Estimated by a model fitted to DFT

According to ML-r²SCAN+rVV10, MoSi2(001) (I4/mmm) with a Cs(110) (Im-3m) overlayer has a work of separation of 0.99 J/m².
According to ML-r²SCAN+rVV10, LaInO3(100) (Pnma) with a LaOF(100) (P4/nmm) overlayer has a work of separation of 1.34 J/m².
At the ML-r²SCAN+rVV10 level, Fm-3m Pt(111) on P63/mmc Tc(10-10) shows a work of separation of 5.18 J/m².
At the ML-r²SCAN+rVV10 level, CaS(100) (Fm-3m) with a ZnF2(110) (P42/mnm) overlayer shows a work of separation of 0.76 J/m².
At the ML-r²SCAN+rVV10 level, Cmcm LaRh(010) on Pmmn RuB2(110) shows a work of separation of 2.79 J/m².
At the ML-r²SCAN+rVV10 level, LaYO3(001) (Pnma) with a PbS(110) (Fm-3m) overlayer shows a work of separation of 1.13 J/m².
At the ML-r²SCAN+rVV10 level, V3Sn(100) (Pm-3n) with a Zr2InN(0001) (P63/mmc) overlayer shows a work of separation of 3.66 J/m².
At the ML-r²SCAN+rVV10 level, F-43m SiGe(110) on R3c ZnSnO3(11-20) shows a work of separation of 1.97 J/m².
At the ML-r²SCAN+rVV10 level, Fm-3m YH2(111) on P63mc ZnO(0001)B (remark: this method failed a lab check: work of separation) shows a work of separation of 2.35 J/m².
According to ML-r²SCAN+rVV10, BAs(110) (F-43m) with a Zr5Ge3(10-10) (P63/mcm) overlayer (remark: this method failed a lab check: work of separation) has a work of separation of 3.28 J/m².
According to ML-r²SCAN+rVV10, Hf2Si(101) (I4/mcm) with a ScB2(0001) (P6/mmm) overlayer has a work of separation of 4.66 J/m².
At the ML-r²SCAN+rVV10 level, CaCd2As2(10-11) (P-3m1) with a PtSn(10-11) (P63/mmc) overlayer (remark: this method failed a lab check: work of separation) shows a work of separation of 1.47 J/m².
At the ML-r²SCAN+rVV10 level, BaAg5(11-21) (P6/mmm) with a MoO2(100) (P42/mnm) overlayer shows a work of separation of 1.2 J/m².
At the ML-r²SCAN+rVV10 level, HoRh(110) (Pm-3m) with a ZrGe(110) (Pnma) overlayer shows a work of separation of 2.54 J/m².
At the ML-r²SCAN+rVV10 level, R-3m Bi(01-12) on P213 RhSi(100) shows a work of separation of 1.51 J/m².
At the ML-r²SCAN+rVV10 level, ZnTiO3(0001) (R-3) with a SmRh(100) (Pm-3m) overlayer (remark: this method failed a lab check: work of separation) shows a work of separation of 2.47 J/m².
At the ML-r²SCAN+rVV10 level, Ru(10-10) (P63/mmc) with a W2C(101) (Pbcn) overlayer shows a work of separation of 5.12 J/m².
According to ML-r²SCAN+rVV10, ZrCl2(0001) (R3m) with a NiTe2(0001) (P-3m1) overlayer (remark: this method failed a lab check: work of separation) has a work of separation of 0.26 J/m².
At the ML-r²SCAN+rVV10 level, Pm-3m YPt3(111) on Fm-3m Cu(111) shows a work of separation of 3.24 J/m².
According to ML-r²SCAN+rVV10, Fm-3m ScS(100) on R-3m NaInSe2(10-14) (remark: this method failed a lab check: work of separation) has a work of separation of 0.81 J/m².
At the ML-r²SCAN+rVV10 level, BaAl2O4(0001) (P6322) with a PbCl2(001) (Pnma) overlayer shows a work of separation of 0.93 J/m².
According to ML-r²SCAN+rVV10, P42/mnm MgH2(110) on I4/mmm Cs2HgO2(001) has a work of separation of 0.29 J/m².
At the ML-r²SCAN+rVV10 level, Fm-3m Cu(100) on Cmcm TaB(001) shows a work of separation of 3.71 J/m².
At the ML-r²SCAN+rVV10 level, V3S(110) (I-42m) with a MgAu(110) (Pm-3m) overlayer shows a work of separation of 2.1 J/m².